Formula & Symmetry & Method & Result \\
\hline
Ga2Co3Tb & P6/mmm & ML-DFT-r2SCAN & intraband plasma frequency 2.92 eV \\
CsCu$_4$As$_2$ & R$\bar{3}$m, No. 166 & ML-DFT-r2SCAN & intraband plasma frequency 3.87 eV \\
Ni6ZnAl & P4/mmm & ML-DFT-r2SCAN & intraband plasma frequency 4.96 eV \\
LaAu$_6$Sn$_4$ & P$\bar{6}$m2, No. 187 & ML-DFT-r2SCAN & intraband plasma frequency 4.06 eV \\
SrCu$_2$ & I4/mmm, No. 139 & ML-DFT-r2SCAN & intraband plasma frequency 4.92 eV \\
Tb$_8$Cu$_4$Si$_7$Ge & P4/nmm, No. 129 & ML-DFT-r2SCAN & intraband plasma frequency 2.34 eV \\
YPt3Ga2 & P63/mmc & ML-DFT-r2SCAN & intraband plasma frequency 4.97 eV \\
Pt2TiAl & Pmmn & ML-DFT-r2SCAN & intraband plasma frequency 3.91 eV \\
Na$_7$CdAgHg$_3$Pd$_4$ & P$\bar{4}$m2, No. 115 & ML-DFT-r2SCAN & intraband plasma frequency 4.28 eV \\
cobalt diarsenide & Cmc2$_1$, No. 36 & ML-DFT-r2SCAN & intraband plasma frequency 1.76 eV \\
Mg$_{16}$Al$_7$VPt$_{16}$ & Immm, No. 71 & ML-DFT-r2SCAN & intraband plasma frequency 3.39 eV \\
TaMnSi & Ima2, No. 46 & ML-DFT-r2SCAN & intraband plasma frequency 1.71 eV \\
HfPt$_4$Al & Amm2, No. 38 & ML-DFT-r2SCAN & intraband plasma frequency 4.19 eV \\
YCu2B2C & I4/mmm & ML-DFT-r2SCAN & intraband plasma frequency 5.20 eV \\
VNiPt$_2$ & P4/mmm, No. 123 & ML-DFT-r2SCAN & plasma energy ħω_p (r2SCAN) 4.63 eV \\
magnesium plumbide & P$\bar{6}$2m, No. 189 & ML-DFT-r2SCAN & intraband plasma frequency 3.57 eV \\
SrYSnPtRh$_2$ & P4/mmm, No. 123 & ML-DFT-r2SCAN & intraband plasma frequency 3.54 eV \\
CuAu$_{11}$ & Cmcm, No. 63 & ML-DFT-r2SCAN & intraband plasma frequency 7.70 eV \\
CaNb$_6$Al$_2$Ni$_3$B$_{18}$ & P6/mmm, No. 191 & ML-DFT-r2SCAN & intraband plasma frequency 3.22 eV \\
Sr$_8$MnIn$_{24}$Pt$_3$ & Pmmm, No. 47 & ML-DFT-r2SCAN & intraband plasma frequency 3.19 eV \\
V$_2$YIr$_3$ & P4/mmm, No. 123 & ML-DFT-r2SCAN & intraband plasma frequency 3.93 eV \\
YIn$_8$Ni$_4$Pt$_2$ & I$\bar{4}$2m, No. 121 & ML-DFT-r2SCAN & intraband plasma frequency 3.68 eV \\
La4Al3Cu27Rh2 & Cmmm & ML-DFT-r2SCAN & intraband plasma frequency 3.41 eV \\
HfFeZn$_3$ & P2$_1$/m, No. 11 & ML-DFT-r2SCAN & intraband plasma frequency 2.83 eV \\
ZnAl$_5$As$_6$ & C2/m, No. 12 & ML-DFT-r2SCAN & intraband plasma frequency 3.06 eV \\
Ba$_2$PtAg$_3$Sn$_4$ & P$\bar{4}$m2, No. 115 & ML-DFT-r2SCAN & intraband plasma frequency 4.64 eV \\
CaYPdPt & Amm2, No. 38 & ML-DFT-r2SCAN & intraband plasma frequency 4.19 eV \\
SrPd$_9$Al$_2$ & I4$_1$/amd, No. 141 & ML-DFT-r2SCAN & intraband plasma frequency 3.41 eV \\
Ca$_2$ErIrO$_6$ & P2$_1$/c, No. 14 & ML-DFT-r2SCAN & intraband plasma frequency 1.09 eV \\
Y5Ga & C2/m & ML-DFT-r2SCAN & intraband plasma frequency 2.07 eV \\
TaMn$_3$Pd$_{12}$ & P4/mmm, No. 123 & ML-DFT-r2SCAN & intraband plasma frequency 3.62 eV \\
Sc$_3$P$_2$Te & P6$_3$/mmc, No. 194 & ML-r2SCAN+rVV10 & intraband plasma frequency 3.14 eV \\